Nb on Mo's site in Y6MoO12 [R-3] (in the growth that favours it most) was studied in ML-r2SCAN with HSE06 band edges (remark: further charges may be stable), where its formation energy with the Fermi level at midgap equals 0.70 eV.

the Co2O3(100) surface [Cmc21] was studied in ML-DFT (r2SCAN), where its surface energy per unit area equals 0.71 J/m².

Within ML-DFT (r2SCAN), the O3Sb4Sr10(110) surface [I4/mmm] is found to have a surface energy per unit area of 0.42 J/m².

Within ML-r2SCAN+rVV10, FHNaO4SnV [Pnma] (remark: without LO-TO splitting) is found to have a maximum zone-center phonon frequency (no LO-TO splitting) of 3633 cm^-1.